Estimates for ideal, clean interfaces

{"formula": "hexagonal Os (101̄1)/hexagonal WB₂ (0001) interface", "xc": "surrogate r2SCAN+rVV10", "separation work [J/m^2]": 7.09}
{"formula": "tetragonal TiH₂ (101)/rhombohedral KNdTe₂ (101̄4) interface", "xc": "surrogate r2SCAN+rVV10", "remark": "this method failed a lab check: work of separation", "separation work [J/m^2]": 0.65}
{"formula": "cubic Li₂S (110)/monoclinic Ga₂O₃ (100) interface", "xc": "surrogate r2SCAN+rVV10", "separation work [J/m^2]": 0.8}
{"formula": "hexagonal Ti₃SiC₂ (0001)/cubic NiMnSb (111) interface", "xc": "surrogate r2SCAN+rVV10", "separation work [J/m^2]": 3.63}
{"formula": "I41md TaP(001) on P63/mmc Ti(10-10)", "xc": "surrogate r2SCAN+rVV10", "separation work [J/m^2]": 5.01}
{"formula": "cubic LaNi₂ (100)/cubic Cu (100) interface", "xc": "surrogate r2SCAN+rVV10", "separation work [J/m^2]": 3.27}
{"formula": "Ti(0001) on La2SiO5(100) (X1 oxyorthosilicate structure)", "xc": "surrogate r2SCAN+rVV10", "remark": "this method failed a lab check: a work of adhesion's change between two substrates", "ideal work of separation (W_sep) [J/m^2]": 1.79}
{"formula": "cubic YPd₃ (111)/tetragonal PdHg (101) interface", "xc": "surrogate r2SCAN+rVV10", "separation work [J/m^2]": 2.91}